Estimates for ideal, clean interfaces

Q: What does estimated r2SCAN+rVV10 give for V3Si(100) [Pm-3n]/CoPt(001) [P4/mmm]?
A: The work of separation is 4.7 J/m².

Task: estimate the estimated r2SCAN+rVV10 result for TaN(100) [Fm-3m]/PaAs2(001) [P4/nmm].
Answer: work of separation 1.6 J/m²

Task: estimate the estimated r2SCAN+rVV10 result for Ca(111)/wolframite-type InTaO4(010) (remark: this method failed a lab check: a work of adhesion's change between two substrates).
Answer: work of separation 2.6 J/m²

Q: What does estimated r2SCAN+rVV10 give for BaSnO3(110) [Pm-3m]/Ca3BiN(110) [Pm-3m]?
A: The work of separation is 1.2 J/m².

Q: What does estimated r2SCAN+rVV10 give for Nb3Au(110) [Pm-3n]/CaPtO3(110) [Cmcm] (remark: this method failed a lab check: work of separation)?
A: The work of separation is 5.2 J/m².

Task: estimate the estimated r2SCAN+rVV10 result for ThN(100) [Fm-3m]/CoB(210) [Pnma].
Answer: work of separation 3.4 J/m²

Q: What does estimated r2SCAN+rVV10 give for Be(0001)/rock salt-type HfC(001) (remark: this method has passed no lab check, and failed one on pairs that react)?
A: The work of separation is 2.1 J/m².

Task: estimate the estimated r2SCAN+rVV10 result for LuIr2(110) [Fd-3m]/Ca2Ge(011) [Pnma] (remark: this method failed a lab check: work of separation).
Answer: work of separation 2.7 J/m²

Q: What does estimated r2SCAN+rVV10 give for ThSe(100) [Fm-3m]/ThTe(110) [Pm-3m]?
A: The work of separation is 1.2 J/m².

Q: What does estimated r2SCAN+rVV10 give for Fm-3m Cu(100) on Fm-3m Rh(100)?
A: The work of separation is 4 J/m².

Task: estimate the estimated r2SCAN+rVV10 result for ScNi2(111) [Fd-3m]/PdGe(101) [Pnma].
Answer: work of separation 3.3 J/m²

Q: What does estimated r2SCAN+rVV10 give for Ti2C(100) [Fd-3m]/SiC(100) [F-43m] (remark: this method failed a lab check: work of separation)?
A: The work of separation is 4.8 J/m².